Rough figures, taken from calculations and perturbed at random.

Approximate r2SCAN+rVV10 with HSE06 band edges | BiOCl on LaOBr | conduction band discontinuity ΔEc (positive if higher in BiOCl) | -2.4 eV
For YOBr on CdBr2, the conduction band discontinuity ΔEc (positive if higher in YOBr) expected from approximate r2SCAN+rVV10 with HSE06 band edges is 1.72 eV.
Going by approximate r2SCAN+rVV10 with HSE06 band edges, the conduction band discontinuity ΔEc (positive if higher in CdI2) for a CdI2/Bi2Te2S heterobilayer should be 1.4 eV.
The conduction band discontinuity ΔEc (positive if higher in BiOCl) that approximate r2SCAN+rVV10 with HSE06 band edges assigns to BiOCl on GaSe is -1.4 eV.
Within approximate r2SCAN+rVV10 with HSE06 band edges, the conduction band discontinuity ΔEc (positive if higher in HfNCl) for a HfNCl/PtSe2 heterobilayer comes to about 0.0 eV.
When ZrS3 on Sb2Te2Se is treated with approximate r2SCAN+rVV10 with HSE06 band edges, the conduction band discontinuity ΔEc (positive if higher in ZrS3) is about -1.1 eV.
Next is an arsenene/InSe heterobilayer, where approximate r2SCAN+rVV10 with HSE06 band edges puts the conduction band discontinuity ΔEc (positive if higher in arsenene) at 0.96 eV.
Note that the approximate r2SCAN+rVV10 with HSE06 band edges conduction band discontinuity ΔEc (positive if higher in PtTeSe) for a PtTeSe/Bi2Te2Se heterobilayer is about 0.84 eV.
The approximate r2SCAN+rVV10 with HSE06 band edges data give the conduction band discontinuity ΔEc (positive if higher in PtTeSe) for a PtTeSe/InSe heterobilayer as -0.2 eV.
According to approximate r2SCAN+rVV10 with HSE06 band edges, the conduction band discontinuity ΔEc (positive if higher in PbI2) for PbI2 on BiBrTe equals about -0.03 eV.
The table lists the approximate r2SCAN+rVV10 with HSE06 band edges conduction band discontinuity ΔEc (positive if higher in SnS) for SnS on In2Se3-down as 1.2 eV.
Here the conduction band discontinuity ΔEc (positive if higher in CdPSe3) for a CdPSe3/HfNI heterobilayer is given by approximate r2SCAN+rVV10 with HSE06 band edges as about 0.10 eV.
Based on approximate r2SCAN+rVV10 with HSE06 band edges, the conduction band discontinuity ΔEc (positive if higher in MoTeS) for a MoTeS/HfS2 heterobilayer is estimated at about 0.1 eV.
This section concerns a SrFI/InSe heterobilayer, whose conduction band discontinuity ΔEc (positive if higher in SrFI) in approximate r2SCAN+rVV10 with HSE06 band edges is 2.2 eV.
For reference, the approximate r2SCAN+rVV10 with HSE06 band edges conduction band discontinuity ΔEc (positive if higher in CF) for a CF/MoTe2 heterobilayer is about -0.45 eV.
